These calculated values have been blurred a little, so none is exact

approximate HSE06 predicts that Sn on Ga's site next to interstitial O in monoclinic Ga2O3 (remark: Sn_Ga–O_i(+1) is lower with its parts further apart) has a thermodynamic +1/-1 level above the valence band of 3.22 eV.
approximate HSE06 gives the first-neighbour pair formed by the Cl-on-O substitution and an extra O atom between lattice sites in α-Al2O3 a +2/+1 thermodynamic level (from VBM) of 0.58 eV.
approximate HSE06 predicts that titanium replacing a hafnium atom in HfSiO4 (space group I41/amd) has a transition level for 0/-1 relative to the VBM of 3.59 eV.
approximate HSE06 predicts that a P atom occupying a Si site paired with Ti replacing a Si atom in β-Si3N4 (space group P63/m) has a 0/-2 thermodynamic level (from VBM) of 4.41 eV.
approximate HSE06 predicts that a complex of a single C vacancy and Si on the C sublattice at nearest-neighbour separation in 4H-SiC (space group P63mc) (remark: Si_C–v_C can rearrange into a lower defect) has a transition level above valence band (0/-1) of 2.81 eV.
approximate HSE06 gives Be on Al's site next to C on N's site in wurtzite AlN a transition level above valence band (0/-1) of 1.4 eV.
approximate HSE06 gives In at a site normally held by Zn next to a single H interstitial in wurtzite ZnO (space group P63mc) a transition level for +2/0 relative to the VBM of 2.49 eV.
approximate HSE06 predicts that the N-on-O substitution and a single N atom replacing O side by side in m-HfO2 (remark: N_O–N_O(+6) may not be converged) has a ε(+6/+4) − E_V of 0.53 eV.
approximate HSE06 gives a complex of the Zr-on-Sc substitution and substitutional F on the O site at nearest-neighbour separation in bixbyite Sc2O3 a E(+2/+1) − E_VBM of 4.82 eV.
approximate HSE06 predicts that W on Hf's site next to interstitial O in HfZrO4 (space group Pc) (an ordered alloy) (remark: W_Hf–O_i(-5) may not be converged; some electrons of W_Hf–O_i(-5) may be the host's own) has a E(-2/-5) − E_VBM of 4.77 eV.
approximate HSE06 gives the 1NN complex of Al on the C sublattice with the Ge-on-C substitution in C (space group Fd-3m) a transition level above valence band (+1/0) of 2.52 eV.
approximate HSE06 gives the Si-on-Y substitution immediately neighbouring an empty Y lattice site in cubic Y2O3 (space group Ia-3) (remark: Si_Y–v_Y(+2) can rearrange into a lower defect; the host may rearrange around Si_Y–v_Y(+2); a lower state of Si_Y–v_Y(+2) may be missing; the host may rearrange around Si_Y–v_Y(+1)) a +2/+1 level, VBM-referenced of 0.93 eV.
approximate HSE06 predicts that a La_Zr substitution paired with yttrium substituting for zirconium in ZrSiO4 (space group I41/amd) has a 0/-1 ionization level above the VBM of 0.56 eV.
approximate HSE06 predicts that Ge on Si's site next to Mg on Si's site in α-quartz SiO2 has a thermodynamic charge transition level (0/-1) from the valence band of 2.73 eV.
approximate HSE06 predicts that a complex of Hf at a Zr site and Y substituting for Zr in monoclinic ZrO2 (space group P21/c) has a position of the 0/-1 level above the VBM of 0.18 eV.
approximate HSE06 predicts that a nearest-neighbor pair of a H_i interstitial and O on the F site in fluorite CaF2 has a thermodynamic +1/0 level above the valence band of 1.84 eV.
approximate HSE06 predicts that a vacancy left by a missing Mo atom directly beside a single Ti atom replacing Mo in bulk 2H-MoS2 (remark: Ti_Mo–v_Mo(-3) may not be converged) has a transition level above valence band (-2/-3) of 0.48 eV.
approximate HSE06 predicts that a H interstitial beside substitutional Ca on the La sublattice in rhombohedral LaAlO3 (space group R-3c) has an energy of the +1/0 transition above the valence band top of 0.03 eV.